Neural-network predictions for known or invented materials (not calculations)

[ML-r²SCAN+rVV10] monolayer bismuth oxyiodide on a vanadium ditelluride electrode: unrelaxed work of separation = 0.23 J/m²
[ML-r²SCAN+rVV10] monolayer PtTe2 on Au(100): unrelaxed work of separation = 1.06 J/m²
[ML-r²SCAN+rVV10] monolayer gallium telluride on a silver(100) electrode: unrelaxed work of separation = 0.63 J/m²
[ML-r²SCAN+rVV10] monolayer α-In2Se3 (octahedral indium down) on a rhodium(111) electrode: unrelaxed work of separation = 1.82 J/m²